Estimates, from a fitted model

# ML-estimated workfunction [electron-volts]
Ga1 S2 Sb1 Te1 | 5.34
S6 Sn1 Ti2 | 5.65
In1.6168Ga0.1032As0.26S3 | 5.28
Pt6 Sr1 | 4.60
Sn0.5Pb0.5 | 4.23
Sr1.4Cd0.6N2 | 2.74
Ca3 O1 Sr1 | 2.88
Sc9Cu4 [Cmcm] | 3.34
AgBi(SbSe3)2 | 5.35
Au2 Mo4 O11 [C2/c] | 5.40
Ti2SiGe | 4.18
Fe2 O13 P4 | 5.73
As2 Cs1 Os2 [I4/mmm] | 1.42
F6 Rb2 Se1 | 5.13
Ta1.42Mn1.58 | 4.21
Ag9 As3 P2 Pr2 | 4.31
CaNiBrN | 4.02
ZrS1.22Se0.78 | 5.29
Ag1 S1 Sc1 Se1 | 4.98
Cr3 O4 | 4.79
CuTe0.2Rh2Se3.8 | 4.98
Sm4GeTe8 | 4.75
Te1.94IrSe0.06 | 5.28
Cs2ZnAgC5S4.5Se0.5N5 | 4.79